Machine-learning estimates for possibly hypothetical materials (not calculations)

Compound  Functional  Valence band offset (film relative to the substrate) [eV]
cubic SrMnO3(111)/monoclinic InTaO4(010) junction  ML-r2SCAN+rVV10 with HSE06 band edges  1.0
2H-AgAlO2(10-10)/hexagonal ZnO(10-10) junction  ML-r2SCAN+rVV10 with HSE06 band edges  0.2